# Surrogate-model predictions for materials that may not exist (not simulated directly)

Ba2ScGa2 in C2/c / ML-r2SCAN meta-GGA / E_form -0.38 eV per atom
crystalline NbAlC2 on amorphous SiO2 / ML-r2SCAN meta-GGA (remark: a learned potential made the glass) / ideal work of separation with unrelaxed surfaces 1.64 J m⁻²
Sc4In3Ba11 in Fm-3m / ML-r2SCAN meta-GGA / modulus of rigidity 9.8 GPa
Sn8Cd4Mn6Mg3S21 in I-4m2 / ML-r2SCAN+rVV10 / average linear thermal expansion coefficient at 300 K 7.3 ppm/°C
BiHoO4 in P2/c / ML-r2SCAN meta-GGA / electron effective mass 0.36 m_e
GaAs–a-Be0.8Si0.2O1.2 interface / ML-r2SCAN with hybrid band edges (remark: a learned potential made the glass; this method failed a lab check) / electron barrier height 3.39 eV
stack of two NiS2 monolayers / ML-r2SCAN+rVV10 (remark: this method failed a lab check) / work of adhesion (Wad) 0.448 J m⁻²
CuAg2BaF8 in I-4 / ML-r2SCAN meta-GGA / E_form -2.09 eV per atom
scheelite-type HfGeO4, Mg_i center / an ML model of the study of a defect (r2SCAN, against HSE06's band edges) (remark: further charges may be stable) / defect formation enthalpy at mid-gap EF under the growth conditions most favourable to the defect 3.48 eV
MoY2N3 in Pnma, neutral V_N center, nitrogen-rich environment / ML-r2SCAN meta-GGA / E_form 2.41 eV
Rh4S2InSn in P4/mmm / ML-r2SCAN meta-GGA / plasma frequency 3.36 eV
InMoIr2 in P4/mmm / ML-r2SCAN meta-GGA / bulk modulus B 246 GPa